At the ML-r2SCAN with HSE06 band edges level, interstitial cadmium in ordered Zn0.5Cd0.5Se [Cm] (under the most favorable growth conditions for the defect) (remark: further charges may be stable) shows a formation energy with Fermi level in mid gap of 1.3 eV.